Surrogate-model predictions

A complex of Fe at a Hf site and the Hf vacancy in HfZrO4 in Pc (an ordered alloy) was studied in ML-estimated HSE06 (remark: shallow levels aren't counted), where its energy of the 0/-1 transition below the conduction band bottom equals 4.41 eV.